Estimated by a model fitted to DFT

[ML-r²SCAN+rVV10] Y (0001)/Li3PO4 (110) stack (remark: this method failed a lab check: a work of adhesion's change between two substrates): work of separation (WoS) = 0.79 J/m2
[ML-r²SCAN+rVV10] Pm-3m PdCu3(110) on Imma BaAg2(011): work of interfacial separation = 2.13 J/m2
[ML-r²SCAN+rVV10] P63/mmc CrSb(0001) on P63/mmc WSe2(0001) (remark: this method failed a lab check: work of separation): work of interfacial separation = 0.58 J/m2
[ML-r²SCAN+rVV10] hexagonal Hf (10-11)/cubic MgAu (110): work of interfacial separation = 2.82 J/m2
[ML-r²SCAN+rVV10] Hf (0001)/HfGeO4 (001) stack (remark: this method failed a lab check: a work of adhesion's change between two substrates): work of separation (WoS) = 3.58 J/m2
[ML-r²SCAN+rVV10] rhombohedral Ni3Se2 (10-11)/monoclinic ZrTe3 (001): work of interfacial separation = 0.54 J/m2
[ML-r²SCAN+rVV10] tetragonal Pt2Si (100)/hexagonal WC (10-10): work of interfacial separation = 3.46 J/m2
[ML-r²SCAN+rVV10] P6/mmm NdGa2(10-12) on Pm-3m TmAu(110): work of interfacial separation = 2.09 J/m2
[ML-r²SCAN+rVV10] Fm-3m ThP(100) on I4/mcm Fe2B(101): work of interfacial separation = 2.69 J/m2
[ML-r²SCAN+rVV10] Fm-3m Co2MnSi(111) on P6/mmm YSi2(11-20): work of interfacial separation = 4.24 J/m2
[ML-r²SCAN+rVV10] tetragonal CuAl2 (110)/cubic LuPd (100): work of interfacial separation = 2.94 J/m2
[ML-r²SCAN+rVV10] cubic CaF2 (110)/monoclinic Ga2Se3 (010): work of interfacial separation = 0.8 J/m2